Estimates from a network trained on simulations for possibly hypothetical materials (not calculations).

ML-r2SCAN+rVV10 with HSE06 band edges run on triclinic Sb2S3 (antimony trisulfide) (P-1, triclinic), Sn-on-Sb substitution (remark: further charges may be stable) finished: E(0/-) - E_VBM = 0.88 eV